Values estimated by a neural network for known or invented materials (not simulated directly):

Within ML-r2SCAN on a learned potential's paths, oxygen diffusion via vacancies in La10Pb8O3 (space group P6/mmm) (path: the easiest) is found to have an E_mig of 2.13 eV.